| Formula | Symmetry | Functional | Result |
|---|---|---|---|
| Sn2MgV | Fm-3m, cubic | ML-DFT-r2SCAN | magnetization 0.000 T |
| Zr5CN4 | I4/m | ML-DFT-r2SCAN | net spin moment 0.000 Bohr magnetons per atom |
| RhCaSr3 | C2/m, monoclinic | ML-DFT-r2SCAN | first (lowest) plasmon energy 6.2 eV |
| Sn8Ni2Cr | C2/m, monoclinic | ML-DFT-r2SCAN | DFT+SOC formation energy 0.04 eV per atom |